Machine-learning estimates, not calculations

Within ML-estimated r2SCAN+rVV10, Pm-3m BaMoO3(110) on Pm-3n Mo3Si(110) is found to have a work of separation (WoS) of 2.48 J/m2.